Approximate values: calculated results with some random noise added.

Entry for R-3c Ga2O3(0001) on Fd-3m C(111): approximate r2SCAN+rVV10 with HSE06 band edges valence offset (film less substrate) = -0.06 eV.
The table lists the approximate HSE metastable transition level below conduction band (+2/+1) for the P–vacancy complex (PSi–VO) in zircon (ZrSiO4) as about 4.98 eV.
The table lists the approximate r2SCAN (VASP, relaxed) segregation energy from the bulk for substitutional P on Si site 3 (1 Ti, 2 Ge and 2 Si neighbors) in plane 2 of the amorphous Ti0.62(Si,Ge)0.38/Si0.5Ge0.5 interface (sample 2) as -0.59 eV.
Modelling a PbTi0.75Zr0.25O3/Ba0.5Ca0.5Hf0.75Ti0.25O3 heterostructure, strained to PbZr0.25Ti0.75O3 (001) with approximate dielectric-dependent hybrid + spin-orbit coupling, one finds that the hole barrier from the first layer into the second is about 1.4 eV.
This section concerns Al interstitial migration in α-quartz silicon dioxide (P3221, 3+ charge state), whose migration barrier (along [0 0 1]) in approximate r²SCAN is about 0.3 eV.
Approximate r2SCAN (Ansatz, on VASP's structure, k points: 4) | the arsenic dopant replacing silicon at site 1 of atomic plane 4 (coordinated by 4 Si) at the interface between silicon and amorphous Ti0.50Si0.50, sample 3 | shift of the electron barrier | -0.41 eV
In the approximate HSE description of the F–Na complex (FO–NaMg) in magnesia (MgO), the binding energy (positive if they attract) (Fermi level at the valence band's top) is 0.7 eV.
Approximate r²SCAN valence band offset (Si0.5Ge0.5 less Si) for the interface between the Si0.5Ge0.5 film and the Si(110) substrate (remark: the alloy is an ordered stand-in): about 0.3 eV.
When BaZrO3(100) (Pm-3m)/CdS(10-10) (P63mc) is treated with approximate r2SCAN+rVV10 with HSE06 band edges, the conduction offset (film less substrate) is 1.67 eV.
When Pt migration by the interstitial mechanism in HfSiO4 (I41/amd, zircon-type, charge +2) is treated with approximate HSE, the migration barrier (along [0 0 1]) is about 1.08 eV.
With the approximate r²SCAN functional, the vacancy formation energy for vacancy-assisted diffusion of substitutional Mo on Cu sites in copper (Cu) works out to 1.07 eV.
The approximate HSE data give the metastable transition level below conduction band (+1/0) for the Ge–Ta complex (GeZr–TaZr) in baddeleyite (zirconium oxide) as 1.36 eV.
Within approximate r2SCAN (VASP, relaxed, spin orbit: False), the segregation energy from the bulk for Si-site In at the junction of amorphous Ti0.33Si0.67 with Si (sample no. 1, layer 2, site no. 4, local environment: 1 Ti, 4 Si) comes to about -0.91 eV.
The approximate r2SCAN+rVV10 with HSE06 band edges prediction for the electron barrier from the lower sheet into the upper of a WSe2/PbI2 heterobilayer is about 0.54 eV.
Note that the approximate HSE transition level above valence band (0/-1) for S on Ge's site next to interstitial O in diamond-cubic Ge (Fd-3m) (remark: at or just beyond a band edge in HSE06) is 1.1 eV.
In approximate r²SCAN, the segregation energy (from the interior of Al0.25Ga0.75As) associated with Mg_Al or Mg_Ga at the Al0.25Ga0.75As/GaAs(001) interface (areal density 1.56 × 10¹⁴ cm⁻²) is -0.05 eV.
The approximate r²SCAN prediction for the segregation energy (from the interior of Si) of B_Ge or B_Si at the Ge/Si(001) interface (areal density 1.69 × 10¹⁴ cm⁻²) is -0.41 eV.
According to approximate HSE, the transition level below conduction band (+1/-1) for P on C's site next to S on C's site in C (Fd-3m) equals about 1.46 eV.
